Estimated by a model fitted to DFT

Calculations on I4/mmm TaNi2(112) on I-42d ZnGeP2(110) with ML-r²SCAN+rVV10 (remark: this method failed a lab check: work of separation) yield a work of separation W_sep of 3.2 J/m^2.
Calculations on orthorhombic Pd3B(001)/tetragonal Si3Ge(112) [diamond structure (110)] with ML-r²SCAN+rVV10 (remark: this method failed a lab check: work of separation) yield a work of separation W_sep of 3 J/m^2.
With ML-r²SCAN+rVV10, we obtain for P4/mmm NbIr(101) on Pm-3m FeNi3(111) a work of separation W_sep of 4.6 J/m^2.
With ML-r²SCAN+rVV10, we obtain for Im-3m W(110) on P2/c ZnWO4(010) (remark: this method failed a lab check: work of separation) a work of separation W_sep of 1.7 J/m^2.